Values estimated by a neural network for materials that may not exist (not first-principles results).

Task: estimate the ML-r²SCAN result for the lanthanum chromium rhodium oxide LaCrRhO6 (space group P-31c).
Answer: elastic shear modulus 48 GPa